According to ML-r²SCAN+rVV10, V_{Se}⁰ in KLaSnSe4 in P2_1 (Se-rich) has a ΔE_f of 1.44 eV.

According to ML-r²SCAN+rVV10, a neutral Se vacancy in CoPSe in P-421m (Se-rich) has a ΔE_f of 3.13 eV.

At the ML-r2SCAN meta-GGA level, a neutral B vacancy in MnAlB in Cmcm (B-rich) shows a ΔE_f of 1.25 eV.

At the ML-r²SCAN+U level, V_{Mn}⁰ in Tl2NiMnO6 in R3 (Mn-rich) shows a ΔE_f of 8.54 eV.

At the ML-r²SCAN+rVV10 level, V_{Se}⁰ in Ba2TmInSe5 in Cmc2_1 (Se-rich) shows a ΔE_f of 2.33 eV.

According to ML-r2SCAN meta-GGA, V_{Zn}⁰ in Zn2SeS in I-42d (Zn-rich) has a ΔE_f of 4.09 eV.

At the ML-r2SCAN meta-GGA level, V_{Ba}⁰ in Ba4PtGa3 in Pmm2 (Ba-rich) shows a ΔE_f of 1.70 eV.

At the ML-r2SCAN meta-GGA level, a neutral Ag vacancy in Ag8Zn4In in C2/m (Ag-rich) shows a ΔE_f of 0.41 eV.

According to ML-r2SCAN meta-GGA, v_{Se}⁰ in V2SiSe5 in R-3m (Se-rich) has a ΔE_f of 2.05 eV.

At the ML-r2SCAN meta-GGA level, a neutral Ga vacancy in Sc5Ga2Cu2Pd2 in Pmn21 (Ga-rich) shows a ΔE_f of 2.39 eV.

According to ML-r²SCAN+rVV10, V_{O}⁰ in Sr7Nb6In9O20 in Fm-3m (O-rich) has a ΔE_f of 5.21 eV.

At the ML-r2SCAN meta-GGA level, v_{O}⁰ in Na2BiVO6 in P2_1/c (O-rich) shows a ΔE_f of 0.81 eV.

At the ML-r2SCAN meta-GGA level, V_{C}⁰ in Y4SnC2Bi in P-6m2 (C-rich) shows a ΔE_f of 1.76 eV.

At the ML-r²SCAN+rVV10 level, a neutral S vacancy in SnTeS in P-3m1 (S-rich) shows a ΔE_f of 1.47 eV.

At the ML-r2SCAN meta-GGA level, V_{Si}⁰ in wurtz-stannite Cu2HgSiSe4 (Si-rich) shows a ΔE_f of 2.71 eV.

At the ML-r2SCAN meta-GGA level, V_{S}⁰ in ScPS in P4/nmm (S-rich) shows a ΔE_f of 2.44 eV.

According to ML-r2SCAN meta-GGA, V_{W}⁰ in Sr6Sc2SbPt19W2 in Cmcm (W-rich) has a ΔE_f of 1.12 eV.

At the ML-r2SCAN meta-GGA level, a neutral O vacancy in NiBe4HfO7 in P63mc (O-rich) shows a ΔE_f of 6.44 eV.

According to ML-r2SCAN meta-GGA, V_{Ca}⁰ in Ca4GaSi3 in Pmm2 (Ca-rich) has a ΔE_f of 2.26 eV.

According to ML-r²SCAN+U, V_{O}⁰ in Bi15Sc16RuO48 in R3 (O-rich) has a ΔE_f of 3.74 eV.

According to ML-r2SCAN meta-GGA, V_{N}⁰ in Sr2HgN in Cmcm (N-rich) has a ΔE_f of 0.93 eV.

According to ML-r²SCAN+rVV10, V_{S}⁰ in Ba7AgRh5S15 in P31c (S-rich) has a ΔE_f of 1.78 eV.

According to ML-r2SCAN meta-GGA, a neutral Cu vacancy in Mg4PtCu in I422 (Cu-rich) has a ΔE_f of 0.90 eV.

According to ML-r2SCAN meta-GGA, V_{Sn}⁰ in Zr2Ni2Sn3Ir2 in Pn-3 (Sn-rich) has a ΔE_f of 2.89 eV.